Formula & Symmetry & Functional & Energy of the lowest plasmon mode [eV] \\
\hline
tetragonal Pb2AlZr5 & I4/mcm, tetragonal & ML-r²SCAN & 16.1 \\
hexagonal InRh2Ba & P6_3/mmc, hexagonal & ML-r²SCAN & 9.1 \\
hexagonal YSiP & P6_3/mmc, hexagonal & ML-r²SCAN & 16.4 \\
Sn2Pd4GaSb3 & P-4m2 & ML-r²SCAN & 14.6 \\
orthorhombic V2CaSi6 & Immm, orthorhombic & ML-r²SCAN & 18.4 \\
Sb4Zn5Ga & P4/mmm & ML-r²SCAN & 14.2 \\
rhombohedral Sr2CaSi6Ir6 & R3m, rhombohedral & ML-r²SCAN & 17.6 \\
tetragonal GaPtY2 & P4/mmm, tetragonal & ML-r²SCAN & 12.9 \\
Ca6CuPt2RhAu2 & P-62m & ML-r²SCAN & 9.4 \\
tetragonal SnAl7MnLa2Ba & P4/mmm, tetragonal & ML-r²SCAN & 12.9 \\
tetragonal Ga2ZrTa & P4/mmm, tetragonal & ML-r²SCAN & 17.3 \\
orthorhombic MgRuPdSc & Pmmm, orthorhombic & ML-r²SCAN & 12.1 \\
V4MoRu & P4/mmm & ML-r²SCAN & 10.7 \\
La3ZnInRhO3 & P2 & ML-r²SCAN & 9.6 \\
monoclinic ZnPd2Ti2 & Cc, monoclinic & ML-r²SCAN & 12.1 \\
orthorhombic La2AlZn2Sb2Pt8 & Amm2, orthorhombic & ML-r²SCAN & 13.0 \\
orthorhombic AlZr2As & Amm2, orthorhombic & ML-r²SCAN & 17.7 \\
monoclinic Hf6Ge2S & C2/m, monoclinic & ML-r²SCAN & 18.8 \\
tetragonal AuRh2Mo & P4/mmm, tetragonal & ML-r²SCAN & 11.1 \\
Y3HfRh4 & R-3m & ML-r²SCAN & 11.5 \\
tetragonal Sn4AlRh3Nd2 & P-4m2, tetragonal & ML-r²SCAN & 14.1 \\
orthorhombic Pt5Rh2La & Immm, orthorhombic & ML-r²SCAN & 13.3 \\
rhombohedral InZn2Ag4 & R-3m, rhombohedral & ML-r²SCAN & 8.7 \\
orthorhombic Al3Au2Y3 & Cmcm, orthorhombic & ML-r²SCAN & 13.3 \\
monoclinic Sc9ZnIn9Ge2Pd3Rh3 & C2, monoclinic & ML-r²SCAN & 13.1 \\
tetragonal MoAg2Al7Sc5 & I4/mmm, tetragonal & ML-r²SCAN & 14.5 \\
orthorhombic Ga2ZnSr6 & Immm, orthorhombic & ML-r²SCAN & 9.2 \\
tetragonal ZnAgSrSb2 & I-4m2, tetragonal & ML-r2SCAN+rVV10 & 12.2 \\
tetragonal Mn5Nb4Zn & P4/mmm, tetragonal & ML-r²SCAN & 15.8 \\
monoclinic Pd12ScY2Li2 & P2_1/c, monoclinic & ML-r²SCAN & 9.0 \\
monoclinic PtY6P2Se3 & C2/m, monoclinic & ML-r²SCAN & 15.8 \\
orthorhombic Ga9Sm2Sr3 & Immm, orthorhombic & ML-r²SCAN & 12.7 \\